Properties predicted by machine learning for possibly hypothetical materials

Q: What does ML-r²SCAN+rVV10 give for Ir(001) in contact with WSi-terminated W5Si3-type W5Si3(110) (remark: this method failed a lab check)?
A: The interfacial cleavage energy is 5.94 J/m².

Task: estimate the ML-r²SCAN+rVV10 result for neutral Va_S in monoclinic Ca18MnSb6TeS9 (P21/c) (S-rich).
Answer: formation enthalpy 5.42 eV

Task: estimate the ML model of the study of adsorption in HSE06+D4 (starting from r²SCAN's structures) result for a (03-32)-oriented surface of trigonal Sc2SO6 (P321).
Answer: CO adsorption energy (HSE06+D4) -0.87 eV

Q: What does ML-r2SCAN give for tetragonal Ni2TaGa (P4/mmm)?
A: The ΔHf is -0.30 eV/atom.

Q: What does ML-r2SCAN give for ZrTa3Si2 (Fmm2)?
A: The predicted band-gap energy is 0.00 eV.

Q: What does ML-r²SCAN with hybrid band edges give for the ML WSe2–a-Ge0.5Si0.5O1.22N0.52 interface (remark: a learned potential made the glass; this method failed a lab check)?
A: The electron injection barrier is 0.71 eV.

Q: What does ML-r²SCAN+U+rVV10 give for a (121)-oriented surface of monoclinic NaCuO2 (P21/c)?
A: The surface energy γ is 1.06 J/m².

Q: What does ML-r²SCAN+rVV10 give for MnGeSe3 in bilayer form (remark: this method failed a lab check)?
A: The reversible work of separation per unit interface area is 0.295 J/m².

Task: estimate the ML-r²SCAN+rVV10 on a learned potential's paths result for Cd vacancy migration in cubic ordered Mg0.125Cd0.875Te (F-43m) (ion charge: 2, path: the easiest).
Answer: diffusion barrier 0.92 eV

Q: What does ML-HSE06 give for triclinic Ga4B2Te6S3 (P-1)?
A: The predicted band-gap energy is 1.65 eV.

Q: What does ML-r²SCAN+rVV10 give for Fe(OLi)2 in bilayer form (remark: this method failed a lab check)?
A: The reversible work of separation per unit interface area is 0.393 J/m².

Q: What does ML-HSE06 with spin–orbit coupling give for the Si1−xGex (x = 0.53125)–Si1−xGex (x = 0.3125) heterointerface (substrate: Ge(001)) (remark: this method failed a lab check)?
A: The ΔEv (Si0.46875Ge0.53125 relative to Si0.6875Ge0.3125) is 0.10 eV.

Q: What does ML-r2SCAN give for the (110) surface of Fe2TiIn (Fm-3m)?
A: The surface energy γ is 1.49 J/m².

Task: estimate the ML-r2SCAN result for F/Ba site exchange in monoclinic Ba2InF7 (P21/c) (charge: 0).
Answer: formation energy of a pair of neighbouring anti-site defects 5.03 eV

Q: What does ML-r2SCAN give for Mg2ZnO3 (Imm2)?
A: The shear modulus is 48.6 GPa.

Q: What does ML-r²SCAN with HSE06 band edges give for Ti_Hf in orthorhombic BeHfS3 (Pnma) (in the growth that favours it most) (remark: further charges may be stable)?
A: The midgap formation energy is 0.48 eV.